Surrogate-model predictions

* SrAgP(101̄0) with a PdGe(101) overlayer: estimated r2SCAN+rVV10 (remark: this method failed a lab check: work of separation) work of separation W_sep 1.32 J m⁻²
* MgF₂(110) with a PdSb₂(110) overlayer: estimated r2SCAN+rVV10 (remark: this method failed a lab check: work of separation) work of separation W_sep 0.53 J m⁻²
* CuTe(001) with a body-centered cubic W(110) overlayer: estimated r2SCAN+rVV10 work of separation W_sep 1.76 J m⁻²
* Er(0001) with a HfSi(110) overlayer: estimated r2SCAN+rVV10 work of separation W_sep 2.83 J m⁻²
* F-43m ErNiSb(110) on P42/mnm SnO2(110): estimated r2SCAN+rVV10 work of separation W_sep 1.83 J m⁻²
* Ag₂GeO₃(001) with a ScPt₃(110) overlayer: estimated r2SCAN+rVV10 (remark: this method failed a lab check: work of separation) work of separation W_sep 2.65 J m⁻²
* NiO(100) with a SnF₃(100) overlayer: estimated r2SCAN+rVV10 work of separation W_sep 0.85 J m⁻²
* P63/mcm Y5Si3(0001) on P4/mmm CoPt(100): estimated r2SCAN+rVV10 work of separation W_sep 3.92 J m⁻²
* RbN₃(001) with a SrPd₂(100) overlayer: estimated r2SCAN+rVV10 (remark: this method failed a lab check: work of separation) work of separation W_sep 0.68 J m⁻²
* MgWO₄(110) with a FeNi₃(110) overlayer: estimated r2SCAN+rVV10 (remark: this method failed a lab check: work of separation) work of separation W_sep 1.54 J m⁻²
* NbAs(001) with a tetragonal MoO₂(001) overlayer: estimated r2SCAN+rVV10 work of separation W_sep 3.91 J m⁻²
* SrP(101̄0) with an YPt₃(100) overlayer: estimated r2SCAN+rVV10 (remark: this method failed a lab check: work of separation) work of separation W_sep 2.76 J m⁻²